Please note that all values here are machine-learned estimates of the indicated method's results, not actual calculations or measurements. Some random noise has been added.

Entry for the Li–Cu complex (Li(Ge)–Cu(Si)) in zinc-blende Si0.5Ge0.5 (No. 216, compositionally ordered alloy): ML-predicted HSE06 association energy (neutral pair from neutral constituents, energy cost of separating the pair) = 1.4 eV.
For the relaxed work of separation of MoO₂(1̄01) coated with CuAu(101), with B at 0.19 monolayer coverage at the boundary (remark: this method has passed no lab check, and failed one on pairs that react), ML-predicted r2SCAN+rVV10 yields 1.4 J/m².
The ML-predicted HSE06 number for the binding energy (positive if they attract) (between neutral defects) of the Mo_i–Zr_Al complex in 2H-aluminum nitride is 0.8 eV.
As for a single C interstitial attached to a vacancy whose nearest neighbours include two Sb in diamond-cubic Ge (Fd-3m) (remark: all defects neutral), the interstitial-to-cluster binding energy with ML-predicted HSE06 comes out at 3.0 eV.
Based on ML-predicted HSE06, the binding energy (positive if they attract) (between neutral defects) for interstitial vanadium neighboring a substitutional Ag dopant in diamond cubic silicon (No. 227) is estimated at about 2.1 eV.
For CoAl(110) on ZrSi(111) with 6.0e14 atoms/cm² of C trapped beneath the film (remark: this method has passed no lab check, and failed one on pairs that react), ML-predicted r2SCAN+rVV10 gives the interfacial work of separation (both surfaces relaxed, impurity retained by the one that binds it more strongly) as about 3.46 J/m².
Method: ML-predicted r2SCAN+rVV10; property: work of separation (relaxed separated slabs minus the joined interface, per unit area, with the impurity on its preferred side); structure: Ir(111) on B-terminated VB₂(0001) with Al at a coverage of 0.56 ML where the two meet (remark: this method has passed no lab check, and failed one on pairs that react); value: 3.70 J/m².
For the vacancy-dopant cluster binding energy (amount by which the neutral cluster lies below all its isolated neutral parts) of a monovacancy with two Mg and one Si substituted in its first shell in diamond-cubic Ge, ML-predicted HSE06 yields 2.70 eV.
The work of adhesion (energy per area to part the interface into relaxed surfaces, leaving the impurity where the energy is lower) obtained with ML-predicted r²SCAN for the Bi(0001)/MgO(001) boundary decorated with S at 2.8 atoms per nm² (remark: not checked against measurements) is 0.2 J/m².
The ML-predicted HSE06 binding energy (positive if they attract) (between neutral defects) for substitutional Cl on the As site adjacent to a Mn interstitial defect in CuAu-I ordered InGaAs<sub>2</sub> (P-4m2, ordered alloy structure) is 0.8 eV.
The binding energy (neutral pair from neutral constituents, positive if bound) obtained with ML-predicted HSE06 for the Zr–Ni complex (Zr_i–Ni_i) in zinc-blende Si0.5Ge0.5 (F-43m, no. 216, an ordered alloy) is 1.2 eV.
